Output of a DFT surrogate for possibly hypothetical materials (not simulated directly).

- Ba3SbN (P63/mmc), substitutional Co on the Sb site (CoSb), growth conditions most conducive to defect formation: ML-r2SCAN+rVV10 with HSE06 band edges (remark: further charges may be stable) defect formation energy of the +1 charge state for EF at the valence band edge 1.82 eV
- SrCuTeF (P4/nmm), F on the Te site (FTe), growth conditions most conducive to defect formation: ML-r2SCAN with HSE06 band edges (remark: further charges may be stable) defect formation energy of the +1 charge state for EF at the valence band edge 1.76 eV
- NaW2O5(AsO4) (P212121), substitutional F on the O site (FO), growth conditions most conducive to defect formation: ML-r2SCAN with HSE06 band edges (remark: further charges may be stable) defect formation energy of the +1 charge state for EF at the valence band edge -2.42 eV
- RbCdF3 (Pnma), Cd vacancy, in the growth that favours it most: ML-r2SCAN+rVV10 with HSE06 band edges (remark: further charges may be stable) defect formation energy of the +1 charge state for EF at the valence band edge 3.52 eV
- TlGeS2 (Pnma), substitutional Cl on the S site (ClS), growth conditions most conducive to defect formation: ML-r2SCAN+rVV10 with HSE06 band edges (remark: further charges may be stable) defect formation energy of the +1 charge state for EF at the valence band edge -0.50 eV
- ScSbSe3 (P21/m), F on Se's site, in the growth that favours it most: ML-r2SCAN+rVV10 with HSE06 band edges (remark: further charges may be stable) defect formation energy of the +1 charge state for EF at the valence band edge 0.84 eV
- ZnGa2Se4 (I-4), Ga on the Zn site (GaZn), growth conditions most conducive to defect formation: ML-r2SCAN with HSE06 band edges (remark: further charges may be stable) defect formation energy of the +1 charge state for EF at the valence band edge -1.35 eV
- Li8SbNb7O24 (R3), Li on the Sb site (LiSb), growth conditions most conducive to defect formation: ML-r2SCAN with HSE06 band edges (remark: further charges may be stable) defect formation energy of the +1 charge state for EF at the valence band edge 4.10 eV